Compound, Space group, Case, Theory, Result
TaC (100)/1L Bi2Te3 junction, -, -, ML-r²SCAN+rVV10, unrelaxed work of separation W_sep 0.67 J m-2
Y2SiP, "Cmcm, orthorhombic", -, ML-HSE06, predicted band gap 0.00 eV
Tl2Ti2O7, P212121, -, ML-r2SCAN, hole effective mass 5.3 m₀
NbHf5Ge4, "P4/m, tetragonal", (310) surface plane, ML-r2SCAN, work function φ 3.96 eV